Provenance: each value below was estimated by a machine-learned model emulating the named method, and none was calculated or measured. Some random noise has been added.

The estimated r2SCAN data give the segregation energy (dopant energy at the best interface site minus that inside the semiconductor) for the HfNi2Si2/Si(001) heterointerface hosting the Cl interstitial (remark: an idealized interface) as about -3.6 eV.
For reference, the estimated r2SCAN segregation energy (best interface site versus semiconductor bulk, negative values favour pile-up) for an interface between Rh2Sb and Si(001) containing an extra Zr atom between lattice sites (remark: an idealized interface) is -2.62 eV.
The estimated r2SCAN prediction for the bulk-to-interface transfer energy (dopant energy at the best interface site minus that in the semiconductor) of the Cd/Si(001) heterointerface hosting a substitutional Sb atom (remark: an idealized interface) is -1.44 eV.
Checked the estimated r2SCAN dopant segregation energy (positive if the dopant prefers the semiconductor interior to every interface site) for an interstitial Al atom at the interface of Si(001) with an overlayer of WB (relaxed from COD 9008954) (remark: an idealized interface) and got -2.9 eV.
The segregation energy obtained with estimated r2SCAN for interstitial N at the plane of contact between Re (hcp) and Si(110) (remark: an idealized interface) is -2.1 eV.
Property: interface segregation energy (lowest-energy interface site minus semiconductor bulk site); system: an extra Hf atom between lattice sites sitting between the Mo3Ge (A15) film and the Ge(110) surface (remark: an idealized interface); estimated r2SCAN value: about -3.1 eV.
In the case of the EuSi2 (ThSi2 type)/Ge(110) interface with the Be-on-Ge substitution (remark: an idealized interface), the dopant segregation energy (positive if the dopant prefers the semiconductor interior to every interface site) from estimated r2SCAN is -0.65 eV.
Turning to an interface between Hf2Si and SiGe(001) containing an extra Cl atom between lattice sites (remark: an idealized interface), the estimated r2SCAN segregation energy per dopant atom amounts to about -3.4 eV.
The table lists the estimated r2SCAN dopant segregation energy (best interface site relative to the semiconductor interior, negative if the interface is preferred) for substitutional In at the boundary between Ge(110) and a film of Ni2Ge (Co2Si type) (remark: an idealized interface) as -0.9 eV.
For the Y/Si(110) heterointerface hosting an extra C atom between lattice sites (remark: an idealized interface), we find the estimated r2SCAN segregation energy per atom (most stable interface position minus a position inside the semiconductor) to be -2.6 eV.
